# Properties predicted by machine learning for possibly hypothetical materials

When a-B<sub>75</sub>Al<sub>10</sub>Ni<sub>6</sub>Zr<sub>9</sub> is calculated with ML-r2SCAN (remark: a learned potential made the glass), the density ρ is 4.97 g cm⁻³.